## Ca2O(SO4) (C2/m, monoclinic)
ML-r²SCAN results
hole effective mass: 3.09 m_0